Machine-learning estimates, not calculations

ML-hybrid DFT (HSE06) predicts that Co(i)–O(i) in ferroelectric orthorhombic HfO2 (remark: shallow levels aren't counted) has a (2+/3+) level's depth below the conduction band minimum of 4.5 eV. ML-estimated hybrid DFT (HSE06) gives Br(C)–F(C) in 4H-SiC an E_bind ((Br(C)–F(C))^•••• from Br(C)^••• + F(C)^•, positive means attraction) of -0.05 eV.